{"formula": "Dy3TiMnBe2Al3", "sg": "I4/m", "xc": "ML-DFT-r2SCAN", "remark": "4f levels left out", "predicted Eg [eV]": 0.00}